Machine-learning estimates for real and hypothetical materials:

## BaCu2S2 (Pnma), (001) surface
ML-r2SCAN+rVV10 results
surface formation energy: 0.90 J m-2

## (103)-oriented Sc2RhAl surface (P4/mmm, No. 123)
ML-r2SCAN+rVV10 results
workfunction: 3.69 eV

## C13H20N2O5 (C2/c, No. 15)
ML-HSE06 hybrid DFT results
predicted E_g: 4.80 eV

## BN(100) (F-43m)/BaHBr(101) (P4/nmm) stack
ML-r2SCAN+rVV10 with HSE06 band edges results
valence band lineup (film measured from the substrate): -0.04 eV

## ZrSi4Sn (F-43m), Si and Sn on each other's sites, charge: 0
ML-r2SCAN meta-GGA results
defect formation energy E_form of a closely spaced antisite pair: -0.12 eV

## germanium-silicon-selenium-sulfur glass (5 at.% Ge, 5 at.% Si, 69 at.% Se and 21 at.% S)
ML-r2SCAN+rVV10 results
remark: a learned potential made the glass
formation energy: -0.03 eV atom⁻¹

## Sm2Au2Cd (P4/mbm)
ML-r2SCAN+rVV10 results
modulus of elasticity in shear: 27.0 GPa

## Ag2MgSnS4 (I-4, No. 82), antisite Ag on the Mg sublattice (AgMg)
ML-r2SCAN with HSE06 band edges results
remark: further charges may be stable
transition level ε(0/−) measured from the VBM: 0.71 eV